{"formula": "Sb4PoTe2", "sg": "R-3m", "xc": "ML-DFT (r2SCAN)", "compression modulus [GPa]": 26}
{"formula": "BaSr7Sb2", "sg": "P4122", "xc": "ML-r²SCAN+rVV10", "compression modulus [GPa]": 18}
{"formula": "FeRu₅Ge₄", "sg": "#166", "xc": "ML-DFT (r2SCAN)", "shear modulus μ [GPa]": 90}
{"formula": "solid solution of lithium in iridium at a temperature of 550 K", "xc": "ML-DFT (r2SCAN)", "free energy change per solute atom on segregation from the bulk to grain boundaries [eV]": -0.4}
{"formula": "Cu(111) on Si2N2O(110) (sinoite structure)", "xc": "ML-r²SCAN+rVV10 with HSE06 band edges", "Schottky barrier to the conduction band [eV]": 4.3}
{"formula": "SmY₂S₅", "sg": "#229", "xc": "ML-DFT (r2SCAN)", "remark": "4f levels left out", "predicted VBM–CBM gap [eV]": 0.0}
{"formula": "ZnC₆H₂O₄N₂·2H₂O", "sg": "#2", "case": "N vacancy diffusion, ion charge: 2, path: the easiest", "xc": "ML-HSE06 on a learned potential's paths", "Em [eV]": 1.3}
{"formula": "Ca₂VNbSi₂", "sg": "#115", "xc": "ML-DFT-PBEsol", "ρ(300 K) [uOhm cm]": 58}
{"formula": "CaH₈C₆O₇", "sg": "#82", "xc": "ML-r²SCAN+rVV10", "me* [m₀]": 4}
{"formula": "chalcopyrite ZnSiSb₂", "case": "Zn antisite on the Sb site", "xc": "ML-hybrid DFT (HSE06)", "remark": "further charges may be stable", "(+1/0) defect level above the top of the valence band [eV]": 0.2}
{"formula": "amorphous Ge₀.₄₈Ga₀.₂₇Te₀.₂₅", "xc": "an ML model of a learned potential", "density [g/cc]": 5.0}
{"formula": "BaGd₂Lu₂Si₃O₁₃", "sg": "#173", "xc": "ML-r²SCAN, quasi-harmonic to first order", "average linear CTE at 300 K (r2SCAN) [ppm/K]": 7}
{"formula": "Ba₂SiS", "sg": "#63", "xc": "ML-r²SCAN, quasi-harmonic to first order", "average linear CTE at 300 K (r2SCAN) [ppm/K]": 15}
{"formula": "RbSbS₂", "sg": "#15", "case": "neutral Sb-site vacancy, under antimony-rich conditions", "xc": "ML-r²SCAN+rVV10", "formation energy [eV]": 2.3}
{"formula": "Pt₂AgZn₆", "sg": "#12", "xc": "ML-DFT (r2SCAN)", "shear modulus μ [GPa]": 42}
{"formula": "amorphous Se₀.₆₆Sb₀.₂₁Ge₀.₁₃", "xc": "ML-r²SCAN+rVV10", "remark": "a learned potential made the glass", "formation energy per atom (E_form) [eV/atom]": -0.2}
{"formula": "Mo (110)/phosphorene monolayer contact", "xc": "ML-r²SCAN+rVV10 with HSE06 band edges", "remark": "this method failed a lab check", "Schottky barrier to the conduction band [eV]": 0.6}
{"formula": "AgFeCuAl", "sg": "F-43m", "xc": "ML-DFT (r2SCAN)", "compression modulus [GPa]": 128}
{"formula": "CrVMo₂S₆", "sg": "#146", "xc": "ML-hybrid DFT (HSE06)", "predicted VBM–CBM gap [eV]": 1.0}
{"formula": "AgSb₅O₁₃", "sg": "#63", "case": "Sb-site vacancy, in the growth regime where the defect forms most readily", "xc": "ML-r²SCAN with HSE06 band edges", "remark": "further charges may be stable", "formation energy ΔEf with the Fermi level at the center of the bandgap [eV]": 6.7}
{"formula": "Pd(111) on Ta-ended TaN(10−12) (tungsten carbide structure)", "xc": "ML-r²SCAN+rVV10", "remark": "this method failed a lab check", "work of separation W_sep [J m⁻²]": 4.9}
{"formula": "K2Au3S2I", "sg": "R-3m", "case": "(10-11) surface", "xc": "ML-DFT (r2SCAN)", "ionization potential (IP) [eV]": 4.7}
{"formula": "Rh (111)/MgF₂ (101) stack", "xc": "ML-r²SCAN+rVV10", "remark": "this method failed a lab check", "work of separation W_sep [J m⁻²]": 0.6}
{"formula": "amorphous SiO₂/HfO₂ stack with a layer of neodymium oxide at a cation areal density of 3.6×10¹⁴ cm⁻²", "xc": "ML-DFT (r2SCAN)", "remark": "a learned potential made the glass; this method failed a lab check; the HfO2 is largely crystalline", "ΔVT [V]": -0.57}